Machine-learning estimates, not calculations

4H-SiC in P63mc, La on Si's site next to P on C's site
functional: ML-predicted HSE06
charge-neutral pair binding energy: 2.53 eV

zinc-blende InP in F-43m, substitutional Ca on the In site paired with Zn occupying one In site at nearest-neighbour distance
functional: estimated HSE06
remark: shallow levels aren't counted
transition level above valence band (0/-1): 0.1 eV

MgO in Fm-3m, nearest-neighbor pair of zinc in place of one magnesium atom and a gallium atom occupying a magnesium site
functional: ML-predicted HSE06
remark: shallow levels aren't counted
+2/+1 level relative to the VBM: 0.55 eV

2H-MoS2 in P63/mmc, Li in place of one Mo atom beside Al on the Mo site
functional: ML-HSE06
energy gain upon Al_Mo(-2) + Li_Mo(-1) → Al_Mo–Li_Mo(-3): 0.32 eV

bixbyite In2O3, Nb_In-H_i pair
functional: estimated HSE06
complex binding energy, Nb_In(+2) + H_i(+1) → Nb_In–H_i(+3): -0.55 eV

α-Al2O3, nearest-neighbor pair of I on the O site and C at an Al site
functional: ML-predicted HSE06
binding energy associated with C_Al(+2) + I_O(+2) → C_Al–I_O(+4): 1 eV

α-quartz SiO2, C on O's site next to Re on Si's site
functional: surrogate HSE06
remark: shallow levels aren't counted
transition level above valence band (+2/+1): 1.18 eV

diamond cubic Si in Fd-3m, Y on Si's site next to a vacancy of Si
functional: ML-predicted HSE06
remark: shallow levels aren't counted
transition level below conduction band (+1/0): 0.86 eV

crystalline InGaZnO4, with Ga and Zn ordered in rows, first-neighbour pair formed by substitutional Si on the In site and Be at a site normally held by Zn
functional: surrogate HSE06
binding energy (attraction positive) for Be_Zn(0) + Si_In(+1) → Be_Zn–Si_In(+1): 0.1 eV

bulk hexagonal BN, Al on B's site next to S on N's site
functional: ML-HSE06
remark: shallow levels aren't counted
transition level above valence band (+1/0): 3.66 eV

beta-Si3N4 in P63/m, extra, interstitial Be atom beside a Sn_Si substitution
functional: estimated HSE06
binding energy (positive if they attract) (Sn_Si(-2) + Be_i(0) → Sn_Si–Be_i(-2)): 1.01 eV

wurtzite GaN in P63mc, Zn_Ga-Cr_i complex
functional: ML-predicted HSE06
remark: shallow levels aren't counted
ε(+1/0) − E_V: 2.28 eV

sinoite (Si2N2O), Fe on the Si site paired with substitutional Te on the N sublattice
functional: surrogate HSE06
remark: shallow levels aren't counted
thermodynamic charge transition level (+2/+1) from the valence band: 0.44 eV

rutile SnO2 in P42/mnm, P on Sn's site next to Si on Sn's site
functional: surrogate HSE06
binding energy of the neutral pair: 0.44 eV

ceria (CeO2) in Fm-3m, La_Ce substitution paired with silicon substituting for oxygen
functional: ML-HSE06
binding energy (Fermi level at mid-gap): 1.34 eV

CaF2 in Fm-3m, interstitial Ni beside Be on the Ca site
functional: ML-predicted HSE06
complex binding energy with E_F at the conduction band's bottom: 1.03 eV

rhombohedral LaAlO3 in R-3c, single Ge atom replacing Al and Mo at a site normally held by Al side by side
functional: estimated HSE06
complex binding energy, Ge_Al(0) + Mo_Al(-1) → Ge_Al–Mo_Al(-1): 0.18 eV

bixbyite Y2O3, interstitial Fe next to interstitial N
functional: surrogate HSE06
fixed-charge binding energy (q = -3): 0.57 eV

Ge-I, Te on the Ge site paired with substitutional Te on the Ge sublattice
functional: surrogate HSE06
complex binding energy with E_F at mid-gap: -0.88 eV

HfZrO4 in Pc, nearest-neighbor pair of a N atom at an interstitial site and a Lu_Zr substitution, an ordered alloy
functional: ML-predicted HSE06
Fermi-level-dependent binding energy at mid-gap: 0 eV

monoclinic ZrO2, Mg_Zr-P_O complex
functional: ML-predicted HSE06
remark: shallow levels aren't counted
ε(+1/-3) measured down from the conduction band edge: 2 eV

zinc-blende GaAs, S on As's site next to Sb on Ga's site
functional: ML-estimated HSE06
fixed-charge binding energy for S_As(+1) + Sb_Ga(+2) + e⁻ → S_As–Sb_Ga(+2): -0.23 eV

tetragonal GeO2, one C atom in an interstitial position and one Sb atom in place of a host Ge atom side by side
functional: surrogate HSE06
charge-conserving binding energy for Sb_Ge(+1) + C_i(+1) → Sb_Ge–C_i(+2): -0.35 eV

TiO2 in P42/mnm, F migration by the interstitial mechanism, rutile, charge -1
functional: estimated r2SCAN
migration enthalpy: 0.71 eV